Estimates, from a fitted model

Table. ML-estimated band gap [eV].
Zn0.36Cu1.64O (zinc copper oxide) 2.05
BaReF9 (barium rhenium fluoride) (P63/mmc, #194) 3.39
Ge0.98Fe0.02O2 4.39
KYbV4S12 (potassium ytterbium vanadium sulfide) 0.65
Ba1.9Cr0.1As2Se5 1.28
Li2CdSiS3.25Se0.75 3.42
TaTl2LiS4 (tantalum thallium lithium sulfide) 2.43
SbTi2O5 2.26